Surrogate-model predictions

* ferroelectric orthorhombic HfO2, Be–Lu complex (BeHf–LuHf): ML-predicted HSE06 binding energy (positive if they attract) (between neutral defects) 1.37 eV